Machine-learned estimates follow: all values approximate what the named method would give, and none is a calculation or measurement. Some random noise has been added.

In the surrogate r2SCAN description of a substitutional S atom at the amorphous Nb0.9Ti0.1O2.45/SiGe(001) interface (remark: an idealized interface; a learned potential made the glass), the bulk-to-interface transfer energy (dopant energy at the best interface site minus that in the semiconductor) is -1.3 eV.
The surrogate r2SCAN+rVV10 functional places the relaxed separation energy per unit area for the Ta(110)/HfC(001) (rock salt structure) boundary decorated with an amount of F equivalent to 0.79 ML (remark: this method has passed no lab check, and failed one on pairs that react) at 0.86 J/m².
According to surrogate r2SCAN, the bulk-to-interface transfer energy (dopant energy at the best interface site minus that in the semiconductor) for Li at an interstitial site at an interface site in the Cu/Si(111) stack (remark: an idealized interface) equals about -0.2 eV.
Applied to Ru at an interstitial site located at the Si(110)/Mo (bcc) boundary (remark: an idealized interface), surrogate r2SCAN gives the segregation energy per atom (most stable interface position minus a position inside the semiconductor) as -2.4 eV.
The relaxed separation work that surrogate r2SCAN+rVV10 assigns to Ag(111) in contact with rutile-type TiO2(110) across an interface containing S at 7.0 atoms per nm² (remark: this method failed a lab check: a work of adhesion's change between two substrates) is 0.36 J/m².
The entry for an interstitial Al atom in the interfacial region of La5Si3/Ge(001) (remark: an idealized interface) records the surrogate r2SCAN interfacial dopant segregation energy as about -3.0 eV.
Note that the surrogate HSE06 binding energy for the nearest-neighbour configuration of F substituting for O and Si substituting for O in Ga2O3 (remark: all defects neutral) is about 0.8 eV.
In the case of Fe2P-type Pd2Si(10-11) coated with Cr(110), with Cl at 3/4 monolayer coverage at the boundary (remark: not checked against measurements), the relaxed work of separation from surrogate r2SCAN is 0.42 J/m2.
For a pair of adjacent defects in germanium comprising a single Nb interstitial and one O atom in an interstitial position (remark: all defects neutral), the defect-pair binding energy expected from surrogate HSE06 is about 1.4 eV.
For the defect formed when a single N vacancy captures an extra Cl atom between lattice sites in AlN (P63mc), the surrogate HSE06 pair dissociation energy (energy needed to split the neutral pair into isolated neutral defects) is 9.87 eV.
With exchange and correlation described by surrogate r2SCAN, the segregation energy (dopant energy at the best interface site minus that inside the semiconductor) for interstitial Cl in the interfacial region of WSi2 (MoSi2 type)/SiGe(110) (remark: an idealized interface) is -2.6 eV.
Within the surrogate r2SCAN approximation, the solute segregation energy (energy with the dopant at its preferred interface site less that with it in the semiconductor) for interstitial Ag at the interface that Si(001) forms with amorphous SnO2 (remark: an idealized interface; a learned potential made the glass) takes the value -2.0 eV.
The surrogate HSE06 binding energy (separated minus paired, all defects neutral) for a complex of the Al_i defect and the P-on-Ge substitution at nearest-neighbour separation in SiGe is 0.7 eV.
